Learned estimates of DFT results for known or invented materials (not first-principles results):

At the ML model of the study of adsorption in HSE06 (starting from r2SCAN's structures) level, the (0001) surface of Cu<sub>2</sub>Mg<sub>3</sub>S<sub>4</sub> (space group R-3m) shows an adsorption energy E<sub>ads</sub> of H at the HSE06 level of 1.51 eV.

According to ML-RPBE, the (100) surface of Bi<sub>4</sub>Hf<sub>3</sub>Pd<sub>4</sub> (space group Pm) has a DFT-RPBE adsorption energy E<sub>ads</sub> of O of -1.17 eV.

According to ML-RPBE, the (11-1) surface of Zr5VC3 (space group C2/m) has a DFT-RPBE adsorption energy E<sub>ads</sub> of N of -2.67 eV.

At the ML model of the study of adsorption in HSE06+D4 (starting from r2SCAN+rVV10's structures) level, the (102) surface of Ir<sub>2</sub>MnZr<sub>3</sub> (space group P4/mmm) shows a ΔE_H* (HSE06+D4) of -1.04 eV.

According to ML-r²SCAN, the (210) surface of AlCu (space group Pnma) has a r²SCAN ΔE<sub>ads</sub>(N) of -0.68 eV.

At the ML model of the study of adsorption in HSE06+D4 (starting from r2SCAN+rVV10's structures) level, the (100) surface of AgLuMg<sub>2</sub>S<sub>4</sub> (space group Cmmm) shows an E<sub>ads</sub> of CO (HSE06+D4) of -0.59 eV.

At the ML model of the study of adsorption in HSE06 (starting from r2SCAN's structures) level, the (001) surface of ZnSnSiO5 (space group P21/m) shows an adsorption energy E<sub>ads</sub> of F at the HSE06 level of 1.29 eV.

According to ML-RPBE, the (10-10) surface of Au<sub>9</sub>Ga<sub>6</sub>Ge<sub>4</sub>Hf<sub>3</sub>Ti<sub>3</sub>Y<sub>2</sub> (space group P3m1) has a CO adsorption energy (RPBE) of -1.34 eV.

At the ML-RPBE level, the (010) surface of Cu2GeOSe2 (space group Imm2) shows a CO adsorption energy (RPBE) of -0.53 eV.

At the ML-RPBE level, the (101) surface of AlCu<sub>2</sub>Fe (space group P4/mmm) shows a DFT-RPBE adsorption energy E<sub>ads</sub> of N of -0.18 eV.

According to ML-RPBE, the (31-1) surface of Li<sub>2</sub>S<sub>6</sub>Sc<sub>2</sub>Ti (space group C2/m) has a DFT-RPBE adsorption energy E<sub>ads</sub> of H of 0.38 eV.

At the ML model of the study of adsorption in HSE06+D4 (starting from r2SCAN's structures) level, the (221) surface of NaP<sub>24</sub>PaRu<sub>8</sub> (space group Pm-3) shows a ΔE_H* (HSE06+D4) of -0.80 eV.

At the ML model of the study of adsorption in HSE06+D4 (starting from r2SCAN+rVV10's structures) level, the (111) surface of Pd<sub>13</sub>Se<sub>2</sub> (space group P-1) shows an E<sub>ads</sub> of CO (HSE06+D4) of -2.21 eV.

At the ML-RPBE level, the (100) surface of GeLuMo (space group P4/nmm) shows a DFT-RPBE adsorption energy E<sub>ads</sub> of O of -2.65 eV.

According to ML-RPBE, the (001) surface of Au<sub>2</sub>BiGa (space group Pmmn) has a DFT-RPBE adsorption energy E<sub>ads</sub> of H of 0.33 eV.

According to an ML model of the study of adsorption in HSE06+D4 (starting from r2SCAN+rVV10's structures), the (11-21) surface of Ga<sub>3</sub>Y<sub>2</sub>Zn (space group P3m1) has a ΔE_C* (HSE06+D4) of 2.37 eV.